A fitted model's guesses for real and hypothetical materials

When amorphous (SiO2)0.667(Y2O3)0.207(Al2O3)0.1(La2O3)0.027 is calculated with ML-r2SCAN (remark: a learned potential made the glass), the εs is 9.4. When amorphous (HfO2)0.561(B2O3)0.22(WO3)0.22 is calculated with ML-r2SCAN+rVV10 (remark: a learned potential made the glass), the elastic modulus is 74 GPa. We ran ML-r2SCAN on CuMg30BaO32 (space group P4/mmm) and found that its estimated bandgap is 0.89 eV. We ran ML-r2SCAN+rVV10 on Bi2O3(−101) with a Nb(110) overlayer (remark: this method failed a lab check) and found that its reversible work per unit area to separate the interface into two free surfaces is 3.09 J/m². When S_Se in S2 Se1 Sr3 (space group P-3m1, #164) (growth conditions giving the lowest defect formation energy) is calculated with ML-r2SCAN with HSE06 band edges (remark: further charges may be stable), the formation energy with the Fermi level at midgap is -0.06 eV. When BeCu3Mn2Ru2O12 (space group C2/m) is calculated with ML-r2SCAN+U, the heat of formation is -1.44 eV/atom. When Gd1 La1 O1 Se2 (space group P4/nmm, #129) is calculated with ML-r2SCAN+D4, the estimated bandgap is 0.82 eV. We ran ML-r2SCAN on Be1 Mg4 S5 (space group C2/m, #12) and found that its r2SCAN electronic dielectric constant is 5.07. When Va_P in In26 P27 Tl1 (space group F-43m, #216) is calculated with ML-r2SCAN with HSE06 band edges (remark: further charges may be stable), the (+/0) thermodynamic transition level above the valence band edge is 1.02 eV. We ran ML-r2SCAN on N5 Ti4 Y1(011) surface (space group Immm, #71) and found that its work function is 2.66 eV. We ran ML-r2SCAN+rVV10 with HSE06 band edges on the ML SnSe/Au(110) interface (remark: this method failed a lab check) and found that its Schottky barrier to the conduction band is 0.79 eV. We ran ML-r2SCAN+rVV10 on monolayer InSe on AuAl2(111) and found that its work per unit area to rigidly separate the interface is 0.50 J/m². We ran ML-r2SCAN+rVV10 on C2/m Sr2Ru3O10(100) on P63/mcm Nb5N6(0001) (remark: this method failed a lab check) and found that its work per unit area to separate the interface into two free surfaces is 3.46 J/m². When Ga4 Ge2 Re1 Sc2 Ti2 (space group P422, #89) is calculated with ML-r2SCAN, the rigidity modulus is 76 GPa. We ran ML-r2SCAN on Ca6Ag5Pd (space group P-3m1) and found that its heat of formation is -0.32 eV/atom. We ran ML-r2SCAN+rVV10 on N-terminated Ti3AlN(001) with a Sb(0001) overlayer (remark: this method failed a lab check) and found that its reversible work per unit area to separate the interface into two free surfaces is 1.01 J/m². When Nb5 Te4(110) surface (space group I4/m, #87) is calculated with ML-RPBE, the RPBE-calculated nitrogen adsorption energy ΔE_N* is 0.42 eV. We ran ML-r2SCAN on F19 In1 Li4 Mg2 Sn2 (space group I-4m2, #119) and found that its rigidity modulus is 32.8 GPa. We ran ML-r2SCAN+rVV10 with HSE06 band edges on a film of Ti2O3(0001) (R-3c) on TiS2(0001) (P-3m1) (remark: this method failed a lab check) and found that its Schottky barrier to the conduction band is 0.19 eV. We ran ML-r2SCAN+rVV10 with HSE06 band edges on I4/mcm W2B(101) on R-3m GeSb2Te4(0001) (remark: this method failed a lab check) and found that its Schottky barrier to the conduction band is 0.08 eV. We ran ML-r2SCAN+rVV10 on the (10-10) surface of Hg3BeS4 (space group P31) and found that its ionization potential (IP) is 5.92 eV. When MnS(100) (Fm-3m) with a ZnS(110) (F-43m) overlayer is calculated with ML-r2SCAN+rVV10 with HSE06 band edges, the ΔEv (film relative to the substrate) is -0.70 eV. When Br4 Ce1 Cl2 Na2 (space group C2/m, #12) is calculated with ML-r2SCAN+rVV10, the mh is 2.50 m₀. When Bi1 Cd1 F9 O2 Sr2 Zr1 (space group C2/c, #15) is calculated with ML-r2SCAN+rVV10, the heat of formation is -3.41 eV/atom. We ran ML-r2SCAN on neutral Va_Pt in B4 O16 Pt1 Ru1 Y4 (space group Cm, #8) (Pt-rich) and found that its E_f is 3.80 eV. We ran ML-r2SCAN on Y2Mg6In6Ru (space group P-62m) and found that its heat of formation is -0.27 eV/atom. We ran ML-r2SCAN+rVV10 with HSE06 band edges on Mg4Nb2O9(0001) (P-3c1) with a GaSe(0001) (P-6m2) overlayer and found that its ΔEv (film relative to the substrate) is 0.86 eV. When the (021) surface of VO(NO3)3 (space group P21/c) is calculated with ML-r2SCAN+rVV10, the surface formation energy is 0.15 J/m². We ran ML-RPBE on Ag4 Au4 Ca2 Pd5 Pt18 Sn6(011) surface (space group Fmmm, #69) and found that its E_ads of OH (RPBE) is -0.06 eV. When amorphous (In2O3)0.822(SnO2)0.131(Ga2O3)0.047 is calculated with ML-r2SCAN+rVV10 (remark: a learned potential made the glass), the formation energy per atom is -1.78 eV/atom. When PbSn3Br8 (space group R-3m) is calculated with ML-r2SCAN+rVV10, the B0 is 15.6 GPa. We ran ML-r2SCAN+D4 on Ba2Nb3Pd2F20 (space group Pc) and found that its heat of formation is -3.21 eV/atom.